According to ML-DFT-r2SCAN, La₄Lu₄Ta₂Co₃Ni₃ in Pmm2 has a shear modulus of 23.3 GPa.